Machine-learning estimates, not calculations

Crystal; Symmetry; Case; Theory; Binding energy (positive if they attract) (Ni_Hf(-2) + Ti_Hf(-1) → Ni_Hf–Ti_Hf(-3)) [eV]
monoclinic HfO2; P21/c; Ni(Hf)-Ti(Hf) pair; estimated HSE06; -0.24